lead metaniobate [C2/c, no. 15] was studied in ML-r2SCAN+rVV10, where its estimated Eg equals 2.8 eV. The (10-10) face of LaScGe3 [P6_3/mmc, no. 194] was studied in ML-r2SCAN, where its surface energy σ equals 0.9 J/m². Within ML-r2SCANh, Ag8InGa7O16 [I-4, no. 82] is found to have a static dielectric constant κ of 11. Within ML-r2SCAN+rVV10 with HSE06 band edges, R-3m PdCoO2(0001) on I-42d CuPN2(110) (remark: this method failed a lab check) is found to have a Schottky barrier height for electrons of 2.2 eV. Within ML-r2SCAN+U, Y2TiF8 [C2/m] is found to have an average electron effective mass of 8 m_e. Within an ML model of a dielectric-dependent hybrid+SOC, the β-Al1.5In0.5O3/β-Al0.75In0.25GaO3 heterojunction on β-In0.25Ga1.75O3(010) (remark: this method failed a lab check) is found to have a VBO (β-Al1.5In0.5O3 − β-Al0.75In0.25GaO3) of -0.3 eV. The (100) face of monoclinic lanthanum oxyorthosilicate was studied in ML-r2SCAN, where its ionization potential equals 5.5 eV. Within ML-r2SCAN, Sr2Ag2NiO2Se2 [I4/mmm] is found to have an average electron effective mass of 0.4 m_e. TiMnNbGe2 [P4/mbm] was studied in ML-r2SCAN, where its estimated Eg equals 0.0 eV. The (001) face of Ta14Sn2Pd3Pt4W [C2, no. 5] was studied in ML-r2SCAN, where its surface energy σ equals 2.3 J/m². BaPa2SnI12 [P1, no. 1] was studied in ML-r2SCAN+rVV10, where its effective hole mass equals 20 m_e. Within ML-r2SCAN+U, ZrMn3O9 [C2/m] (remark: without LO-TO splitting) is found to have a highest Γ-point phonon frequency of 828 cm^-1. Within ML-r2SCAN, W3Mo3Te8 [I4/mcm] is found to have a rigidity modulus of 20 GPa. Mn3S8 [R-3, no. 148] was studied in ML-r2SCAN, where its rigidity modulus equals 41 GPa. CuPdCr2O8 [Fmm2, no. 42] was studied in ML-r2SCAN, where its bulk modulus B0 equals 93 GPa. Within ML-r2SCAN+rVV10 with HSE06 band edges, BaSrTi2O6 (110) [perovskite (100)]/AgAlTe2 (110) is found to have a VBO (BaSrTi2O6 − AgAlTe2) of -2.8 eV.